Machine-learning estimates for possibly hypothetical materials:

Calculations on Mn3Cr2Co5Sn10N10 (space group #123) with ML-DFT-r2SCAN yield a G of 72 GPa.

Calculations on the Nb_{Mg} defect in Ra3MgNb2O9 (space group #164) (growth conditions giving the lowest defect formation energy) with ML-r2SCAN with HSE06 band edges (remark: further charges may be stable) yield a midgap formation energy of -2.72 eV.

Calculations on Cd in Rh at 450 K with ML-DFT-r2SCAN yield a free energy change per solute atom on segregation from the bulk to grain boundaries of -0.61 eV.

Calculations on BAs(110) covered by Au3Cu with ML-DFT-r2SCAN yield a specific interfacial energy of 1.26 J/m2.

Calculations on largely disordered CuSr on amorphous ZrO2, with 7 interfacial O atoms per nm² with ML-DFT-r2SCAN (remark: a learned potential made the glass) yield an unrelaxed work of separation of 3.16 J/m2.

With ML-DFT-r2SCAN, we obtain for a (010)-oriented La2NiAgSn3Pd3 surface (space group #65) a WF of 4.00 eV.

With ML-DFT-HSE06, we obtain for BaMnNb(PO4)3 (space group #9) an electronic dielectric constant of 3.00.

With ML-DFT-r2SCAN, we obtain for Y4BeMoW2N9 (space group #148) a bulk modulus B of 209 GPa.

With ML-r2SCAN+rVV10 with HSE06 band edges, we obtain for TiO2-terminated SrTiO3(001) (cubic perovskite structure) covered by Os(0001) an n-SBH of 0.44 eV.

With an ML model of a dielectric-dependent hybrid with spin–orbit coupling, we obtain for BiGaO3/KTa0.25Nb0.75O3 on BaTiO3(001) (remark: this method failed a lab check) an Ec(KTa0.25Nb0.75O3) - Ec(BiGaO3) of -0.72 eV.

With ML-DFT-r2SCAN, we obtain for paired Pu-on-Zr and Zr-on-Pu antisites in PuZr3O8 (space group #1) (charge: 0) a swap energy ΔE_swap for two nearby atoms of 0.23 eV.

Calculations on a (24-61)-oriented CaSr2In6O12 surface (space group #174) with ML-DFT-r2SCAN yield a surface energy per unit area of 1.21 J/m2.

With ML-r2SCAN+rVV10, we obtain for BaAg2SiSe4 (space group #23) a mh of 0.37 m_e.

Calculations on C8H22CeCl3O3 (space group P-1) with ML-r2SCAN+rVV10 and HSE06 yield a low-frequency dielectric constant of 4.74.

With ML-DFT-r2SCAN, we obtain for a (010)-oriented Ag2Mg4ScAlS8 surface (space group #65) a surface energy per unit area of 0.48 J/m2.

With ML-DFT-HSE06, we obtain for the (102) surface of Cd4Te2SeS (space group I-42m) (from the bulk band edges) an ionisation energy of 5.99 eV.

Calculations on Rb7LaYBr7O24 (space group R3c) with ML-DFT-r2SCAN (remark: without LO-TO splitting) yield a top zone-centre optical mode of 856 cm^-1.

Calculations on Sn2Gd2O2Te3 (space group #12) with ML-r2SCAN and r2SCAN+rVV10 yield a low-frequency dielectric constant of 63.8.

Calculations on the La_{Y} defect in Cs3LaY2S6 (space group #4) with ML-DFT-HSE06 (remark: further charges may be stable) yield an acceptor level (0/-1) above Ev of 3.25 eV.

With ML-DFT-r2SCAN, we obtain for Sc3TaTi8Nb3 (space group #148) a G of 32.1 GPa.

Calculations on amorphous La58In42 oxide with ML-r2SCAN with HSE06's shift (remark: a learned potential made the glass; this method failed a lab check) yield an estimated optical gap E_opt from Tauc extrapolation of 3.60 eV.

With ML-DFT-r2SCAN, we obtain for Ba3Sb2O7 (space group #139) a ħω_p of 3.08 eV.

With ML-r2SCAN+rVV10, we obtain for Nb80H20 glass (2.090 g/cc) (remark: a learned potential made the glass) a ΔEf of 0.11 eV/atom.

Calculations on PbGeSe2 (space group Pmc21) with ML-DFT-r2SCAN yield a low-frequency dielectric constant of 36.6.